{"compound": "Sr₂₃CuW₇ReO₄₈", "space_group": "P-1", "method": "ML-DFT-r2SCAN", "static dielectric constant ε0": 26.8}
{"compound": "BaGaMgS3", "space_group": "Cmcm", "system": "(130) surface, from the bulk band edges", "method": "ML-DFT-r2SCAN", "VBM depth below vacuum [eV]": 4.23}
{"compound": "α-W(110) with a marcasite-type NiSb₂(101) overlayer, coincidence cell 2", "method": "ML-r2SCAN+rVV10", "remark": "this method failed a lab check", "interfacial work of separation [J/m2]": 2.98}
{"compound": "Ca3YbN2I2", "space_group": "P3m1", "method": "ML-DFT-r2SCAN", "predicted energy band gap [eV]": 0.25}
{"compound": "TlBa₂BiO₅", "space_group": "P2₁/c", "method": "ML-r2SCAN+rVV10", "K0 [GPa]": 80}
{"compound": "CsNaTlSb", "space_group": "R3m", "method": "ML-DFT-HSE06", "predicted energy band gap [eV]": 0.99}
{"compound": "YCu₃O₆(1 0 0) surface", "space_group": "P2₁/c", "system": "from the bulk band edges", "method": "ML-DFT-HSE06", "VBM depth below vacuum [eV]": 7.41}
{"compound": "NbBN glass (atomic ratio Nb:B:N = 52:43:5, 2.720 g/cm3)", "method": "ML-r2SCAN+rVV10", "remark": "a learned potential made the glass", "elastic modulus (E) [GPa]": 313}
{"compound": "solid solution of calcium in copper at a temperature of 650 K", "method": "ML-DFT-r2SCAN", "segregation free energy at grain boundaries (ΔF_seg) [eV]": -1.36}
{"compound": "NaCaP", "space_group": "Pnma", "method": "ML-DFT-r2SCAN", "shear modulus G [GPa]": 27.8}
{"compound": "Hf₂ScV₂Zn₁₆Pt₈", "space_group": "P-3m1", "method": "ML-DFT-r2SCAN", "shear modulus G [GPa]": 50}
{"compound": "RbLaTiO₄", "space_group": "P4/nmm", "method": "ML-r2SCAN+rVV10", "K0 [GPa]": 96}
{"compound": "Mn₂Si₃O₈(1 0 0) surface", "space_group": "C2/m", "method": "ML-r2SCAN+U", "VBM depth below vacuum [eV]": 4.26}
{"compound": "YScO3/KNb0.75Sb0.25O3 on Sr0.5Pb0.5Zr0.5Sn0.5O3(001)", "method": "an ML model of a dielectric-dependent hybrid + spin-orbit coupling", "remark": "this method failed a lab check", "conduction band offset of KNb₀.₇₅Sb₀.₂₅O₃ with respect to YScO₃ [eV]": -3.30}
{"compound": "Tl₂Ca₃I₈", "space_group": "C2/m", "method": "ML-r2SCAN+rVV10", "effective mass of electrons [mₑ]": 0.88}
{"compound": "Zr–Si–O–N glass (33.7 at.% Zr, 4.6 at.% Si, 32.1 at.% O and 29.6 at.% N)", "method": "ML-r2SCAN+rVV10", "remark": "a learned potential made the glass", "per-atom formation energy [eV atom⁻¹]": -2.58}
{"compound": "K₅Ag₃(P₂S₆)₂", "space_group": "C2/c", "method": "ML-r2SCAN+rVV10", "effective mass of holes [mₑ]": 2.92}
{"compound": "crystalline ReTa on an a-ZrO₂ substrate", "method": "ML-DFT-r2SCAN", "remark": "a learned potential made the glass", "work of adhesion Wad for rigid separation [J/m2]": 3.78}
{"compound": "LiYF₄(101)–K(110) interface", "method": "ML-r2SCAN+rVV10 with HSE06 band edges", "Schottky barrier Φn [eV]": 1.86}
{"compound": "amorphous Ta71Bi21N8 oxide", "method": "ML-r2SCAN+rVV10", "remark": "a learned potential made the glass", "per-atom formation energy [eV atom⁻¹]": -2.70}
{"compound": "Li₂ZnS₂", "space_group": "P3m1", "method": "ML-GW (G0W0@r2SCAN)", "predicted energy band gap [eV]": 4.03}
{"compound": "Ta₂₀Si₁₃(1 0 -1) surface", "space_group": "C2/c", "method": "ML-r2SCAN+rVV10", "WF [eV]": 4.35}
{"compound": "Ti₅Si₃/ZnO(0001) interface", "method": "ML-DFT-r2SCAN", "interfacial energy γ [J/m2]": -2.02}
{"compound": "AgCu2TaS4", "space_group": "P-42m", "system": "(001) surface, from the bulk band edges", "method": "ML-DFT-HSE06", "VBM depth below vacuum [eV]": 4.76}